Estimates, from a fitted model

# ML-estimated Debye temperature [kelvin]; ML-estimated enthalpy of formation [eV/atom]; ML-estimated thermal conductivity [W/(m K)]
SnTePbS | 170, -0.41, 0.52
Cu(CoSe)2 | 250, -0.26, 3.09
tetragonal Zr2Ge [I4/mcm] | 400, -0.8, 28.9
Eu0.2Ba0.8Co2As2 | 280, -0.65, 9.1
Hf2B6Al | 710, -0.76, 52
Mn3Ag6PbI14 | 110, -0.49, 0.290
NdAl3Hg2B3Pt6 | 250, -0.63, 17.2
LaZnAsSe | 270, -1.4, 1.74
Cs2Pd3Se4 | 130, -0.78, 1.15
EuCrAsF | 260, -2.0, 3.07
O0.47Ni0.53B | 650, -0.9, 24.8
Tb4Ni11Mg20 | 340, -0.21, 26.9
Nd0.37Tb2.63OsO7 | 410, -3.1, 2.10
Ta0.75Nb0.25P | 480, -1.0, 17.0
LuTlCu0.8Os3.2 | 230, -0.03, 8.8
CsBH6N2 | 250, -0.47, 1.12